Output of a DFT surrogate for known or invented materials (not simulated directly):

ML-r2SCAN+rVV10 run on trigonal magnesium arsenide (Mg₃As₂) [P-3m1, no. 164], 300 K finished: isotopically pure lattice thermal conductivity = 2.23 W/(m K)
ML-DFT (r2SCAN) run on orthorhombic La₂GeTaN₅ [Cmc2₁, no. 36], 300 K finished: isotopically pure lattice thermal conductivity = 4.4 W/(m K)
ML-r2SCAN+rVV10 run on monoclinic Bi₄Sr₇Se₁₃ [C2/m, no. 12] finished: mean lattice thermal conductivity with one isotope of each element at 300 K by the Boltzmann equation in r2SCAN = 1.38 W/(m K)
ML-r2SCAN+U run on NaTi2CrP2O11 [P-62c], at 300 K finished: isotopically pure lattice thermal conductivity = 2.41 W/(m K)
ML-r2SCAN+rVV10 run on K3P3C2S4O13 [P-1], at 300 K finished: isotopically pure lattice thermal conductivity = 0.71 W/(m K)
ML-DFT (r2SCAN) run on monoclinic MoDyO₄F [P2₁/c, no. 14], 300 K finished: isotopically pure lattice thermal conductivity = 2.43 W/(m K)
ML-DFT (r2SCAN) run on orthorhombic cadmium stannate (Cd₂SnO₄) [Imma, no. 74] finished: mean lattice thermal conductivity with one isotope of each element at 300 K by the Boltzmann equation in r2SCAN = 9.0 W/(m K)
ML-DFT (r2SCAN) run on orthorhombic SnBeN₂ [Pmc2₁, no. 26] finished: mean lattice thermal conductivity with one isotope of each element at 300 K by the Boltzmann equation in r2SCAN = 31.5 W/(m K)
ML-DFT (r2SCAN) run on tetragonal cadmium diphosphide (CdP₂) [I4₁22, no. 98], 300 K finished: isotopically pure lattice thermal conductivity = 5.4 W/(m K)
ML-DFT (r2SCAN) run on Cd5Sb2Te2 [Cmce] finished: mean lattice thermal conductivity with one isotope of each element at 300 K by the Boltzmann equation in r2SCAN = 0.46 W/(m K)
ML-r2SCAN+rVV10 run on monoclinic AuCsS₃ [C2/c, no. 15], 300 K finished: isotopically pure lattice thermal conductivity = 0.59 W/(m K)
ML-DFT (r2SCAN) run on orthorhombic Al₂Ga₂Cr₂O₉ [Pbam, no. 55], 300 K finished: isotopically pure lattice thermal conductivity = 17.2 W/(m K)